Estimates for ideal, clean interfaces

ML-r2SCAN+rVV10 gives cubic NdZn(110) on trigonal barium magnesium niobate (11-20) (remark: this method failed a lab check: work of separation) a work of separation per unit area of 1.4 J m-2.

ML-r2SCAN+rVV10 predicts that cubic magnesium selenide (100) on hexagonal copper scandium oxide (11-20) has a work of separation per unit area of 0.9 J m-2.

ML-r2SCAN+rVV10 predicts that Fd-3m ZrMo2(111) on I4/mmm NbGa3(001) has a work of separation per unit area of 4.4 J m-2.

ML-r2SCAN+rVV10 gives hexagonal nickel antimonide (10-10) on cubic YRh2(110) a work of separation per unit area of 2.8 J m-2.

ML-r2SCAN+rVV10 gives Pnma GeSe(100) on I4/mmm Na4OI2(001) a work of separation per unit area of 0.3 J m-2.

ML-r2SCAN+rVV10 gives hexagonal chromium antimonide (0001) on hexagonal trititanium aluminide (10-10) a work of separation per unit area of 3 J m-2.

ML-r2SCAN+rVV10 predicts that P4/nmm PrOCl(001) on P4/nmm PbClF(001) has a work of separation per unit area of 0.6 J m-2.

ML-r2SCAN+rVV10 gives Immm Na2PtO2(011) on Cmcm TlI(010) a work of separation per unit area of 0.6 J m-2.